{"compound": "Li4Tl15In5S32", "space_group": "P-1", "method": "ML-HSE", "estimated band gap [eV]": 1.14}
{"compound": "BONH2", "space_group": "Pna2_1", "method": "an ML model of an optimally tuned hybrid", "estimated band gap [eV]": 9.08}
{"compound": "Rb8ZrS6", "space_group": "R-3", "method": "ML-HSE", "estimated band gap [eV]": 3.00}
{"compound": "Li2Ba3(SeO3)4", "space_group": "P-1", "method": "ML-HSE", "estimated band gap [eV]": 5.41}
{"compound": "AgSnBr6", "space_group": "P-1", "method": "ML-HSE", "estimated band gap [eV]": 1.23}
{"compound": "LiAl2TaO6", "space_group": "P3m1", "method": "ML-HSE", "estimated band gap [eV]": 5.63}
{"compound": "BaBC", "space_group": "F-43m", "method": "ML-HSE", "estimated band gap [eV]": 0.00}
{"compound": "BaSi(SbO4)2", "space_group": "P-3", "method": "ML-HSE", "estimated band gap [eV]": 4.49}
{"compound": "Gd9Y3TiCd2O22", "space_group": "P2_1/m", "method": "ML-HSE", "estimated band gap [eV]": 4.26}
{"compound": "Ra2AlTlCd2F12", "space_group": "Pc", "method": "ML-HSE", "estimated band gap [eV]": 5.81}
{"compound": "Si3Ag2Te3PbO4", "space_group": "P-1", "method": "ML-HSE", "estimated band gap [eV]": 1.40}
{"compound": "Na3Lu3MgO7", "space_group": "R3", "method": "ML-HSE", "estimated band gap [eV]": 5.44}